Q: What does ML-r2SCAN give for BiSb7Te12 in C2/m?
A: The electron effective mass m_n* (density of states) is 0.31 m0.

Task: estimate the ML-r2SCAN result for the Zr-Ga-Bi compound Zr10Ga3Bi3 in P-62m, No. 189.
Answer: lowest plasmon energy 16.5 eV

Task: estimate the ML-r2SCAN result for Bi6HgO4(AsO4)4 in P-1, No. 2.
Answer: hydrostatic pressure coefficient of the energy gap 30 meV/GPa

Q: What does ML-r2SCAN give for KTcO4 (potassium technetium oxide) in I41/a, No. 88 (at 300 kelvin)?
A: The 50% thermal conductivity accumulation frequency is 41.8 1/cm.